Approximate values from a learned model for possibly hypothetical materials (not simulated directly)

According to ML-r2SCAN, a (102)-oriented TiZrBa₂N₄ surface (P4mm) has a filled surface states above valence top of 0.201 eV.

At the ML-r2SCAN level, a (001)-oriented CrY₂O₆ surface (P2₁2₁2₁) shows a filled surface states above valence top of 0.348 eV.

At the ML-r2SCAN level, a (001)-oriented BaTaO₆Pa surface (P2₁/c) shows a filled surface states above valence top of 0.233 eV.

According to ML-r2SCAN, a (103) slab of calcium fluoride bromide (CaBrF) (P4/nmm) has a filled surface states above valence top of 0.55 eV.

According to ML-r2SCAN, the (010) surface of LaBO3 (Cc) has a filled surface states above valence top of 0.382 eV.

According to ML-r2SCAN+U, a (010)-oriented MnBaP₂O₇ surface (P2₁/c) has a filled surface states above valence top of 0.405 eV.

At the ML-r2SCAN level, a (011)-oriented MoHg₃La₄O₁₂ surface (P2₁/m) shows a filled surface states above valence top of 0.269 eV.

At the ML-r2SCAN level, a (110)-oriented MgCa₂SO₆ surface (Fm-3m) shows a filled surface states above valence top of 0.377 eV.

According to ML-r2SCAN+U, a (0001)-oriented PdNiMgCl₆ surface (P-31c) has a filled surface states above valence top of 0.287 eV.

According to ML-r2SCAN, a (001) slab of scandium carbodiimide (Sc₂(CN₂)₃) (C2/m) has a filled surface states above valence top of 0.248 eV.

At the ML-r2SCAN+rVV10 level, a (01-12)-oriented Y₂Rb₃Cl₉ surface (R-3c) shows a filled surface states above valence top of 0.219 eV.

According to ML-r2SCAN, a (001)-oriented RbTaP₂O₈ surface (C2/m) has a filled surface states above valence top of 0.128 eV.

At the ML-r2SCAN+U level, a (010)-oriented AgBa₂TeO₆ surface (P-1) shows a filled surface states above valence top of 0.171 eV.

According to ML-r2SCAN, a (101) slab of iron ditelluride (FeTe₂) (Pnnm) has a filled surface states above valence top of 0.129 eV.

At the ML-r2SCAN level, a (001)-oriented Sn₂Ca₂AsP₃ surface (C2) shows a filled surface states above valence top of 0.241 eV.

According to ML-r2SCAN, a (110) slab of anhydrous magnesium sulfate (MgSO₄) (Cmcm) has a filled surface states above valence top of 1.01 eV.

According to ML-r2SCAN, a (010)-oriented CrMgZn₂N₄ surface (Pmn2₁) has a filled surface states above valence top of 0.165 eV.

At the ML-r2SCAN level, a (110)-oriented Hf₂Ca₃O₇ surface (Ccce) shows a filled surface states above valence top of 0.401 eV.

At the ML-r2SCAN+U level, a (10-11)-oriented CrSrF₆ surface (R-3) shows a filled surface states above valence top of 0.385 eV.

At the ML-r2SCAN+rVV10 level, the (001) surface of NaMg2InTe4 (I-42m) shows a filled surface states above valence top of 0.498 eV.

According to ML-r2SCAN, a (11-20)-oriented Al₄Sc₃SN₉ surface (R-3) has a filled surface states above valence top of 0.277 eV.

At the ML-r2SCAN level, a (211) slab of germanium(IV) selenide (GeSe₂) (P4₂/nmc) shows a filled surface states above valence top of 0.177 eV.

According to ML-r2SCAN, a (010)-oriented Cd₁₅Be₅Ca₄O₂₄ surface (Amm2) has a filled surface states above valence top of 0.330 eV.

At the ML-r2SCAN level, the (101) surface of Cs4ThMo4O16 (I41/a) shows a filled surface states above valence top of 0.386 eV.

According to ML-r2SCAN, a (1-11)-oriented Al₆Si₃Ni₆P₄S₁₉ surface (P-1) has a filled surface states above valence top of 0.194 eV.

At the ML-r2SCAN+U level, a (103)-oriented CsPSi₂O₇ surface (I4/m) shows a filled surface states above valence top of 1.42 eV.

At the ML-r2SCAN level, a (110) slab of caesium hydroxide (CsOH) (Cmc2₁) shows a filled surface states above valence top of 0.149 eV.

At the ML-r2SCAN level, a (010)-oriented InLuP₂O₈ surface (Pbam) shows a filled surface states above valence top of 0.502 eV.

According to ML-r2SCAN, a (10-17)-oriented RhAgS₂ surface (R-3m) has a filled surface states above valence top of 0.278 eV.

At the ML-r2SCAN+rVV10 level, the (001) surface of WO2F2 (P21/c) shows a filled surface states above valence top of 0.142 eV.

At the ML-r2SCAN+U level, a (11-23)-oriented CoSrMgF₆ surface (P-31c) shows a filled surface states above valence top of 0.326 eV.

According to ML-r2SCAN, a (103)-oriented Ta₃Ba₂KO₁₀ surface (P4/mmm) has a filled surface states above valence top of 0.336 eV.